Crystal  Case  Theory  Remark  E(0/+) - E_VBM [eV]
monoclinic double perovskite MoCaSr2O6  Ge substituting for Sr (GeSr)  ML-DD-RSH-CAM  further charges may be stable  3.88
tetragonal Cu2S  Co substituting for Cu (CoCu)  ML-hybrid DFT (HSE06)  further charges may be stable  0.57